formula & space group & method & electron band mass [mₑ] \\
\hline
NaInCl$_3$ & P-31m & ML-r²SCAN+rVV10 & 0.72 \\
Li$_7$Ca$_4$Cd$_3$Sb$_6$P & Pmc2$_1$ & ML-DFT (r2SCAN) & 0.38 \\
K$_2$InRhCl$_8$ & Pnma & ML-r²SCAN+rVV10 & 3.4 \\
Ag$_2$ZnF$_5$ & Cc & ML-DFT (r2SCAN) & 11.7 \\